1. BaThS4 [P21], (110) surface: ML-r2SCAN+rVV10 ionization energy 4.9 eV
2. ordered Ga0.25Al0.75N [P3m1], (20-21) facet: ML-r2SCAN+rVV10 ionization energy 5.8 eV
3. NiLaO2 [P2_1/m], (100) facet: ML-r2SCAN+U+rVV10 ionization energy 3.5 eV
4. RaFeO3 [P21/c], (11-2) surface: ML-DFT (r2SCAN) ionization energy 4.7 eV
5. kesterite ZnAg2SiSe4, (101) facet: ML-DFT (r2SCAN) ionization energy 5.7 eV
6. Sr2SnAs2O8 [R-3m], (10-11) facet: ML-DFT (PBEsol) ionization energy 5.0 eV
7. ScAl6Ga3B2N12 [P42/mmc], (110) surface: ML-DFT (r2SCAN) ionization energy 5.0 eV
8. RbAg2AsS4 [I-42m], (100) surface: ML-r2SCAN+rVV10 ionization energy 5.3 eV
9. GdBaLiS3 [Cmcm], (010) facet: ML-r2SCAN+rVV10 ionization energy 4.3 eV
10. ZnO [Fm-3m], (100) facet: ML-r2SCAN+rVV10 ionization energy 5.2 eV
11. ZrGe2O6 [C2/c], (110) surface: ML-DFT (r2SCAN) ionization energy 7.8 eV
12. VPbRbS4 [P2_1/m], (001) facet: ML-r2SCAN+rVV10 ionization energy 4.8 eV
13. PdP2 [Pa-3], (100) facet: ML-DFT (r2SCAN) ionization energy 5.3 eV
14. RaGeTeO6 [P-6c2], (10-12) surface: ML-DFT (r2SCAN) ionization energy 6.4 eV
15. In4Ba5Se4S7 [Imm2], (110) facet: ML-r2SCAN+rVV10 ionization energy 5.4 eV
16. SnTe [Fm-3m], (100) facet: ML-DFT (r2SCAN) ionization energy 4.2 eV